Rough figures, taken from calculations and perturbed at random

| compound | system | method | remark | binding energy (positive if bound) for (Be_Si–Sc_Si) (q = -1) from Be_Si (q = -1) + Sc_Si (q = 0) [eV] |
|---|---|---|---|---|
| 4H-SiC | Be–Sc complex (Be_Si–Sc_Si) | approximate HSE | Be_Si–Sc_Si can rearrange into a lower defect | 0.93 |